Note: every value here is a machine-learned estimate of the named method's result; none was calculated or measured. Some random noise has been added.

Entry for a vacancy of Al next to interstitial Ag in zinc-blende AlAs (F-43m): ML-estimated HSE06 Eb for neutral defects (energy cost of separating the pair) = about 3.9 eV.
The interface segregation energy that ML-estimated r²SCAN assigns to one Ni atom in an interstitial position placed at the ZrW₂ (relaxed from COD 1540828)-on-Si(110) interface (remark: an idealized interface) is about -1.7 eV.
Result for a vacancy whose nearest neighbours include one Mg and two Bi in diamond cubic Si (Fd-3m) (remark: all defects neutral), ML-estimated HSE06 level, total vacancy-dopant binding energy: 6.01 eV.
In this work, the complex binding energy (positive if bound) for neutral pair from neutral constituents for the Nᵢ-In_Al complex in alpha-Al₂O₃ (R-3c) at the ML-estimated HSE06 level is 1.2 eV.
ML-estimated r²SCAN predicts the best-site segregation energy (interface minus semiconductor interior) for the Nb₅Si₃ (relaxed from COD 1528784)/SiGe(001) interface with interstitial W (remark: an idealized interface) to be about -3.1 eV.
The association energy (positive = bound) for neutral defects obtained with ML-estimated HSE06 for a defect pair of a Hf-on-Si substitution and a vanadium interstitial in zinc-blende SiGe (F-43m, atomically ordered alloy) is 0.6 eV.
This section concerns the interface between Mo(110) and ZrN(110) containing O at 6.8 atoms per nm² (remark: not checked against measurements), whose relaxed separation energy per unit area in ML-estimated r²SCAN is 1.1 J/m^2.
Q: What is the ML-estimated r²SCAN work of separation after relaxation for the Au(001)/Hf-terminated SrHfO₃(101) interface with 1.1e15 F atoms per square centimetre (remark: not checked against measurements)? A: about 1.7 J/m^2.
For the Pd_i-Cr_i complex in β-silicon nitride (P6_3/m, #176), the ML-estimated HSE06 binding energy (neutral defects, > 0 is attractive) is 1.5 eV.
At the ML-estimated r²SCAN level, the bulk-to-interface transfer energy (dopant energy at the best interface site minus that in the semiconductor) for the Gd₃Si₅/Ge(110) heterointerface hosting one S atom in place of a host Ge atom (remark: an idealized interface) is -4.49 eV.
The value we adopt for the ML-estimated HSE06 binding energy for neutral defects (positive means attraction) of interstitial Al next to interstitial S in rutile GeO2 (P42/mnm) is about 1.9 eV.
The ML-estimated r²SCAN relaxed separation work (lower of the values for leaving the impurity on the film or on the substrate) for the Rh(111)/β-gallia-structured Ga₂O₃(100) stack with N at a coverage of 1/2 ML between the layers (remark: not checked against measurements) is 0.1 J/m^2.
